Estimated by a model fitted to DFT

Compound; Functional; Remark; Work per unit area to separate the interface into two free surfaces [J/m^2]
YB12(110)/AlSb(110) interface; surrogate r2SCAN+rVV10; this method failed a lab check: work of separation; 1.74
Mo5Si3(100)/Mn2Au(001) interface; surrogate r2SCAN+rVV10; -; 4.2
P63mc AlN(11-20) on I41/amd CaCrO4(101); surrogate r2SCAN+rVV10; -; 1.24
TiAl3(001)/BeS(110) interface; surrogate r2SCAN+rVV10; this method failed a lab check: work of separation; 1.15
P21/c MoO2(010) on P-3m1 Ba5Ta4O15(0001); surrogate r2SCAN+rVV10; this method failed a lab check: work of separation; 0.54
Li2Se(111)/GeSe(001) interface; surrogate r2SCAN+rVV10; -; 0.27
MoGe2(100)/LaS(100) interface; surrogate r2SCAN+rVV10; -; 1.9
YAg(100)/Zn3P2(001) interface; surrogate r2SCAN+rVV10; this method failed a lab check: work of separation; 2.57
TiN(100)/Sc2O2S(0001) interface; surrogate r2SCAN+rVV10; this method failed a lab check: work of separation; 1.4
SmRh(110)/cubic CdS(110) interface; surrogate r2SCAN+rVV10; this method failed a lab check: work of separation; 1.74
Zr5Ge3(10-10)/RuAl(100) interface; surrogate r2SCAN+rVV10; -; 5.34
Cu(100)/Ta5Si3(211) interface; surrogate r2SCAN+rVV10; -; 3.64
In(101)/Rh2S3(001) interface; surrogate r2SCAN+rVV10; this method failed a lab check: work of separation; 1.57
Na2O(111)/cubic ZnS(111)A interface; surrogate r2SCAN+rVV10; -; 1.08
In(101)/V5Si3(110) interface; surrogate r2SCAN+rVV10; -; 2.52
P42/mnm MoO2(101) on Pm-3m Pd3Sn(111); surrogate r2SCAN+rVV10; -; 1.86